ML-r2SCAN+rVV10 predicts that Bi2Te3 (dibismuth tritelluride) in Cc has a predicted least direct gap slope with log volume of 3.06 eV.